formula & symmetry & case & theory & remark & result \\
\hline
Li$_{3}$Au$_{3}$Sn$_{2}$ intermetallic & R3m, #160 & - & ML-DFT-r2SCAN & - & formation energy per atom -0.45 eV atom⁻¹ \\
Ce$_{5}$Sn$_{3}$ intermetallic & P6$_{3}$/mcm, #193 & - & ML-DFT-r2SCAN & - & predicted bandgap energy 0.00 eV \\
amorphous As9Ge16Si75 & - & - & ML-DFT-HSE06 & a learned potential made the glass & predicted electronic band gap ignoring tail states 1.98 eV \\
Zn$_{3}$FeAlO$_{6}$ (zinc iron aluminum oxide) & R3m, #160 & (11$\bar{2}$0)-oriented surface, from the bulk band edges & ML-DFT-r2SCAN & - & VBM depth below vacuum 5.66 eV \\
Pm2Ti2O7 & Fd-3m & - & ML-DFT-HSE06 & - & ε$_{∞}$ 5.03 \\
Cd$_{2}$SeTe(001)/α-FeSi$_{2}$ interface & - & - & ML-DFT-r2SCAN & - & interface energy 1.77 J/m2 \\
RbInRh$_{4}$O$_{8}$ (rubidium indium rhodium oxide) & F$\bar{4}$3m, #216 & absolute temperature 300 K & ML-DFT-r2SCAN & - & isotopically pure lattice thermal conductivity 13.1 W m-1 K-1 \\
cubic Rh(100)/CaMgF$_{4}$(001) [I4$_{1}$/a] & - & - & ML-r2SCAN+rVV10 with HSE06 band edges & this method failed a lab check & electron injection barrier 3.40 eV \\
SrTl$_{2}$ intermetallic & P6$_{3}$/mmc, #194 & (10$\bar{1}$1)-oriented surface & ML-DFT-r2SCAN & - & electron work function 2.99 eV \\
Er3Al3Ga10PdAu3 & P63/mmc & - & ML-DFT-r2SCAN & 4f levels left out & predicted bandgap energy 0.00 eV \\
Cs$_{5}$RbH$_{6}$ (cesium rubidium hydride) & C2/m, #12 & - & ML-r2SCAN+rVV10 & - & m$_{h}$ 0.81 m0 \\
crystalline RhCoN$_{2}$/a-ZrO$_{2}$ stack & - & - & ML-DFT-r2SCAN & a learned potential made the glass & work of separation W$_{sep}$ without relaxation 1.83 J/m2 \\
Cs$_{4}$ThMo$_{4}$O$_{16}$ (cesium thorium molybdenum oxide) & P2/c, #13 & Cs$_\text{i}$ diffusion, ion charge: 2, path: the easiest & ML-HSE06 on a learned potential's paths & - & migration energy 0.37 eV \\
KNH$_{2}$SO$_{3}$ & Pbcm, #57 & substitutional P impurity at the S site, defect formation energy minimized over growth conditions & ML-r2SCAN with HSE06 band edges & further charges may be stable & formation energy with the Fermi level at midgap 1.10 eV \\
La$_{3}$Zn$_{22}$Co$_{3}$O$_{11}$ (lanthanum zinc cobalt oxide) & C2/m, #12 & - & ML-DFT-r2SCAN & - & compression modulus 107 GPa \\
RhNbF8 & R-3m & (10-14) surface & ML-DFT-r2SCAN & - & surface energy 0.52 J/m2 \\
a-Ga$_{0.9}$Zn$_{0.1}$O$_{1.45}$ deposited on GaN & - & - & ML-r2SCAN with hybrid band edges & a learned potential made the glass; this method failed a lab check & conduction-band offset ΔE$_{c}$ (barrier for electrons) 0.30 eV \\
amorphous As16Si6Se46S32 & - & - & an ML model of a learned potential & - & density 3.31 g/cm³ \\
Mg$_{3}$AgBi intermetallic & P2$_{1}$/m, #11 & - & ML-r2SCAN+rVV10 & - & formation energy per atom -0.15 eV atom⁻¹ \\
a-SiB (atomic ratio Si:B = 71:29, mass density 2.417 g cm⁻³) & - & - & ML-r2SCAN+rVV10 & a learned potential made the glass & energy of formation from the elements 0.31 eV atom⁻¹ \\
Ag$_{2}$B$_{2}$TeSe$_{3}$ & C2, #5 & Se on the Te site, defect formation energy minimized over growth conditions & ML-r2SCAN+rVV10 with HSE06 band edges & further charges may be stable & formation energy with the Fermi level at midgap -0.05 eV \\
MgHg$_{2}$Se$_{3}$ (magnesium mercury selenide) & I4$_{1}$/a, #88 & - & ML-DFT-r2SCAN & - & shear elastic modulus 12.5 GPa \\
Fm-3m Pd(100) on P2/c ScTaO4(010) & - & - & ML-r2SCAN+rVV10 with HSE06 band edges & this method failed a lab check & electron injection barrier 2.24 eV \\
ML phosphorene contacted by VN(100) & - & - & ML-r2SCAN+rVV10 with HSE06 band edges & this method failed a lab check & electron injection barrier 0.21 eV \\